{"formula": "Ca8RhP2", "sg": "C2/m", "xc": "ML-DFT (r2SCAN)", "estimated band gap [eV]": 0.00}
{"formula": "WMo/a-SiO2", "xc": "ML-DFT (r2SCAN)", "remark": "a learned potential made the glass; this method failed a lab check", "effective work function [eV]": 4.05}
{"formula": "YBa4GeO", "sg": "I4mm, #107", "xc": "ML-r²SCAN+rVV10", "shear modulus [GPa]": 14.1}
{"formula": "hafnium ditelluride/1L-SnO contact", "xc": "ML-r²SCAN+rVV10", "unrelaxed work of separation [J/m²]": 0.20}
{"formula": "Li-ended lithium aluminate (101) (γ-LiAlO2 type)–titanium(0001) interface", "xc": "ML-r²SCAN+rVV10 with HSE06 band edges", "electron barrier [eV]": 1.41}
{"formula": "AlTaBa2O6(311)", "sg": "Fm-3m, #225", "xc": "ML-r²SCAN+rVV10", "ionization potential [eV]": 5.04}
{"formula": "monolayer MoSSe (S side down) on NbS2", "xc": "ML-r²SCAN+rVV10 with HSE06 band edges", "remark": "this method failed a lab check", "electron barrier [eV]": 1.55}
{"formula": "Al2Ca3As4", "sg": "C2/c, #15", "case": "vanadium-on-Al substitution", "xc": "ML-r²SCAN with HSE06 band edges", "remark": "further charges may be stable", "transition level above valence band (0/-1) [eV]": 1.01}
{"formula": "Al4Rh2Ni(10-17)", "sg": "R-3m, #166", "xc": "ML-DFT (r2SCAN)", "adsorption energy of OH by r2SCAN [eV]": -1.14}
{"formula": "IrGe2", "sg": "Fm-3m, #225", "xc": "ML-DFT (r2SCAN)", "mean linear thermal expansion at 300 K [ppm/K]": 10.0}
{"formula": "Fe6Sc9Li2O23(111)", "sg": "Ia-3, #206", "xc": "an ML model of the study of adsorption in HSE06 (starting from r²SCAN's structures)", "adsorption energy of NH3 by HSE06 [eV]": -1.04}
{"formula": "crystalline Os3Zr/a-Al2O3", "xc": "ML-DFT (r2SCAN)", "remark": "a learned potential made the glass", "unrelaxed work of separation [J/m²]": 3.07}